Machine-learning estimates, not calculations

cubic platinum (111)/tetragonal selenium dioxide (100) stack by estimated r²SCAN+rVV10 (remark: this method failed a lab check: work of separation) → work per unit area to separate the interface into two free surfaces 0.6 J/m2
monoclinic Lu₂WO₆ (001)/cubic Sc₄C₃ (110) stack by estimated r²SCAN+rVV10 → work per unit area to separate the interface into two free surfaces 2.7 J/m2
P63/mmc Ru2B3(10-10) on Im-3m Na(100) by estimated r²SCAN+rVV10 → work per unit area to separate the interface into two free surfaces 1.6 J/m2
rhombohedral molybdenum disulfide (0001)/tetragonal Cu₂CdSnTe₄ (103) stack by estimated r²SCAN+rVV10 → work per unit area to separate the interface into two free surfaces 0.2 J/m2
hexagonal vanadium aluminum carbide (0001)/orthorhombic Ba₂ZnBi₂ (010) stack by estimated r²SCAN+rVV10 (remark: this method failed a lab check: work of separation) → work per unit area to separate the interface into two free surfaces 1.8 J/m2
P63/mmc Cr2AlC(10-10) on P-3m1 Sb2Te(0001) by estimated r²SCAN+rVV10 → work per unit area to separate the interface into two free surfaces 1 J/m2
Fm-3m Pd(111) on I4/mcm W5Si3(101) by estimated r²SCAN+rVV10 → work per unit area to separate the interface into two free surfaces 4.7 J/m2
cubic LuMg (100)/rhombohedral nickel carbide (011̄2) stack by estimated r²SCAN+rVV10 → work per unit area to separate the interface into two free surfaces 4.5 J/m2
Y(0001) on Al2O3(11−20) (corundum structure) by estimated r²SCAN+rVV10 (remark: this method failed a lab check: a work of adhesion's change between two substrates) → reversible work per unit area to separate the interface into two free surfaces 2.2 J/m2
cubic rhodium silicide (110)/tetragonal manganese(II) fluoride (100) stack by estimated r²SCAN+rVV10 (remark: this method failed a lab check: work of separation) → work per unit area to separate the interface into two free surfaces 0.8 J/m2
hexagonal rhenium (0001)/hexagonal titanium monoselenide (101̄0) stack by estimated r²SCAN+rVV10 → work per unit area to separate the interface into two free surfaces 2.8 J/m2
orthorhombic bismuth tantalate (010)/trigonal Ba₅Ta₄O₁₅ (0001) stack by estimated r²SCAN+rVV10 → work per unit area to separate the interface into two free surfaces 1.1 J/m2
tetragonal iron platinum (101)/cubic cuprous oxide (110) stack by estimated r²SCAN+rVV10 (remark: this method failed a lab check: work of separation) → work per unit area to separate the interface into two free surfaces 2.1 J/m2
orthorhombic yttrium monosilicide (111)/rhombohedral yttrium oxyfluoride (0001) stack by estimated r²SCAN+rVV10 (remark: this method failed a lab check: work of separation) → work per unit area to separate the interface into two free surfaces 0.7 J/m2
cubic niobium carbide (100)/cubic scandium antimonide (100) stack by estimated r²SCAN+rVV10 → work per unit area to separate the interface into two free surfaces 0.9 J/m2
Tl(0001) on YF3(001) (β-YF3 structure) by estimated r²SCAN+rVV10 (remark: this method failed a lab check: a work of adhesion's change between two substrates) → reversible work per unit area to separate the interface into two free surfaces 0.4 J/m2